ML estimates for possibly hypothetical materials (not calculations)

| Compound | Space group | Method | Result |
|---|---|---|---|
| PdPtZn6 | Fmmm | ML-r2SCAN | λ × ρ0 10 ×10⁻¹⁶ Ω m² |
| LiI (100) (Fm-3m)/CaO2H2 (0001) (P-3m1) interface | - | ML-r²SCAN+rVV10 | shortest interfacial contact distance 2.2 Å |